Output of a DFT surrogate for possibly hypothetical materials (not first-principles results):

U(Ge2S6)2 in I41/a, (100) surface plane, from the bulk band edges by ML-HSE06 → ionization potential (IP) 6.93 eV
1L PtS2/PtTe interface by ML-r2SCAN+rVV10 with HSE06 band edges (remark: this method failed a lab check) → φBn 0.83 eV
MgHgZn2S4 in I-42m, Li on Hg's site, in the growth that favours it most by ML-r2SCAN with HSE06 band edges (remark: further charges may be stable) → defect formation enthalpy with the Fermi energy at midgap 0.12 eV
Zr2MnSi2 in P4/mbm by ML-r2SCAN → bulk elastic modulus 129 GPa
MgSe2 in Pa-3, C on Se's site by ML-HSE06 (remark: further charges may be stable) → E(0/1-) - E_VBM 1.34 eV
GaF3 in Pm-3m by ML-HSE06 → predicted band gap Eg 7.40 eV
NaLuF4 in I41/a by ML-r2SCAN0 (remark: without LO-TO splitting) → highest-frequency Γ mode without LO–TO splitting 475 cm^-1
Pb(001)/BeO(11−20) interface by ML-r2SCAN+rVV10 (remark: this method failed a lab check) → interface separation energy 0.31 J m-2
amorphous Hf73Al14Si13 oxide by ML-r2SCAN+rVV10 (remark: a learned potential made the glass) → elastic modulus (E) 139 GPa
crystalline Zr3WN4 on amorphous Al2O3 by ML-r2SCAN (remark: a learned potential made the glass) → ideal work of separation with unrelaxed surfaces 1.18 J m-2
Zr2Ti2Tl6Ge4O19 in P-1 by ML-r2SCAN → ε(0) 29.1
CoIrF5 in P-1, (01-1) surface, from the bulk band edges by ML-r2SCAN+U → ionization potential (IP) 6.84 eV
Cu8Si in I4/mmm, pair of Cu_Si and Si_Cu antisite defects, charge: 0 by ML-r2SCAN → formation energy of a pair of neighbouring anti-site defects -0.01 eV
melt-quenched amorphous Se55Sb17Si15As13 by ML-r2SCAN+D3 (remark: a learned potential made the glass) → predicted electronic gap not counting tail states 1.78 eV
triclinic Na4P4O12·4H2O, (01-1) surface plane by ML-r2SCAN+rVV10 → ionization potential (IP) 7.20 eV
BaPtO3 in P63/mmc by ML-r2SCAN → average electron effective mass 1.50 m_e